Learned estimates of DFT results for known or invented materials (not simulated directly)

ML-GGA-PBEsol run on monoclinic Ag2Ba5Zn5 (C2/m), (110) slab finished: surface energy σ = 0.50 J m-2
ML-r2SCAN+rVV10 run on monoclinic Co2Cr2S8Si (P2_1/m), (10-1) slab finished: surface energy σ = 0.59 J m-2